Estimates for ideal, clean interfaces

Formula & Functional & Remark & W_sep [J/m2] \\
\hline
MgAs₄ (100) grown on cubic PbTiO₃ (100) & surrogate r²SCAN+rVV10 & - & 0.7 \\
hexagonal YSi₂ (10-11) grown on NaCl (100) & surrogate r²SCAN+rVV10 & this method failed a lab check: work of separation & 0.4 \\
Im-3m W(111) on Pnma Ru2Si(001) & surrogate r²SCAN+rVV10 & - & 5.6 \\
Bi₂O₂Te (101) grown on RbDyO₂ (0001) & surrogate r²SCAN+rVV10 & - & 0.3 \\